# Neural-network predictions for real and hypothetical materials

## Al2(CN2)3 (space group R-3c), (10-17) surface
ML-r²SCAN results
predicted surface bandgap E_g: 2.56 eV

## Cs₆MnTe₄ (space group P4₂/nmc)
ML-r2SCAN shifted to the HSE06 gap results
absorption threshold for vertical transitions at α = 1 μm⁻¹: 2.64 eV

## CdIn₂AuP₄ (space group I-4)
ML-HSE06+D3 results
net magnetic moment μ: 0.000 Bohr magnetons per atom

## BaPt₃GaSi (space group Cmcm)
ML-r²SCAN results
net magnetic moment μ: 0.000 Bohr magnetons per atom

## Mo₃O₄ (space group C2/m)
ML-r²SCAN results
cell volume per atom: 11.8 Å3/atom

## Be2Si2SbAs3 (space group C2), interstitial H
ML-r2SCAN, against HSE06's band edges results
energy separation between the deepest defect level and the nearest band edge: 0.51 eV

## Tl3AsS3 (space group R3m)
ML-r2SCAN+rVV10 results
hole effective mass along the c axis: 0.76 m0

## MgAl₂SnN₄ (space group Pmn2₁), evaluated at temperature T = 300 K
ML-r²SCAN results
50% thermal conductivity accumulation frequency: 79.7 1/cm